ML-r2SCAN+rVV10 with HSE06 band edges gives a film of MgAl$_2$C$_2$ (0001) (P$\bar{3}$m1) on YBO$_3$ (100) (Cmcm) a valence-band edge of MgAl$_2$C$_2$ above that of YBO$_3$ of 3.90 eV.
ML-r2SCAN+rVV10 with HSE06 band edges predicts that a film of CaMoO$_4$ (001) (I4$_1$/a) on CuInSe$_2$ (101) (I$\bar{4}$2d), coincidence cell 2 has a valence-band edge of CaMoO$_4$ above that of CuInSe$_2$ of -3.35 eV.
ML-r2SCAN+rVV10 with HSE06 band edges gives a film of SrCl$_2$ (111) (Fm$\bar{3}$m) on SnO$_2$ (101) (P4$_2$/mnm) a valence-band edge of SrCl$_2$ above that of SnO$_2$ of 0.13 eV.
ML-r2SCAN+rVV10 with HSE06 band edges gives a film of AgCl (111) (Fm$\bar{3}$m) on GaSe (0001) (P6$_3$/mmc) a valence-band edge of AgCl above that of GaSe of -0.32 eV.
ML-r2SCAN+rVV10 with HSE06 band edges gives a film of PaOBr$_3$ (10$\bar{1}$) (C2/m) on SrMg$_2$N$_2$ (0001) (P$\bar{3}$m1) a valence-band edge of PaOBr$_3$ above that of SrMg$_2$N$_2$ of -2.15 eV.
ML-r2SCAN+rVV10 with HSE06 band edges predicts that I-42d AgAlS2(101) on Pnma SrH2(100) has a valence-band edge of AgAlS$_2$ above that of SrH$_2$ of 0.37 eV.
ML-r2SCAN+rVV10 with HSE06 band edges predicts that a film of PtF$_4$ (100) (Fdd2) on Cu$_2$SiS$_3$ (010) (Cc) has a valence-band edge of PtF$_4$ above that of Cu$_2$SiS$_3$ of -1.21 eV.
ML-r2SCAN+rVV10 with HSE06 band edges predicts that a film of NaI (100) (Fm$\bar{3}$m) on Sr$_4$As$_2$O (001) (I4/mmm) has a valence-band edge of NaI above that of Sr$_4$As$_2$O of -1.95 eV.